crystal; space group; functional; remark; result
film of a-Zr0.8B0.2O1.63N0.18 on GaN; -; ML-r²SCAN with hybrid band edges; "a learned potential made the glass; this method failed a lab check"; conduction band step from the semiconductor to the insulator 1.4 eV
YPt7Si2 (118); I4/mmm, No. 139; ML-r2SCAN; -; surface formation energy 1.7 J m⁻²
Ca4Be19Zn4As2N16; Cmcm, No. 63; ML-r2SCAN; -; predicted E_g 2.0 eV
MnSi18Ni3Ge6Au8; P2/m, No. 10; ML-r2SCAN; -; bulk modulus B 109 GPa